Surrogate-model predictions (not simulated directly).

Calculations on AgHg2AlTe4 (space group I-4, no. 82) with ML-HSE06+D3 yield a volume per atom of 31.4 A^3/atom.
With ML-r2SCAN, we obtain for Y6SbGe2S3 (space group C2/m) an average interband dielectric loss factor ε″ over the 800–2500 nm band of 6.5.